{"formula": "non-crystalline arsenic-sulfur (29 at.% As and 71 at.% S)", "xc": "ML-r2SCAN with HSE06's shift", "remark": "a learned potential made the glass; this method failed a lab check", "estimated band gap energy by the Tauc method [eV]": 2.20}
{"formula": "non-crystalline Zr-Ba-La-In-O (cation ratio Zr:Ba:La:In = 49:24:16:11)", "xc": "ML-r2SCAN with HSE06's shift", "remark": "a learned potential made the glass; this method failed a lab check", "estimated band gap energy by the Tauc method [eV]": 5.00}
{"formula": "non-crystalline arsenic-tellurium-selenium (36 at.% As, 41 at.% Te and 23 at.% Se)", "xc": "ML-r2SCAN with HSE06's shift", "remark": "a learned potential made the glass; this method failed a lab check", "estimated band gap energy by the Tauc method [eV]": 0.89}
{"formula": "non-crystalline IWO (In:W = 62:38)", "xc": "ML-r2SCAN with HSE06's shift", "remark": "a learned potential made the glass; this method failed a lab check", "estimated band gap energy by the Tauc method [eV]": 3.75}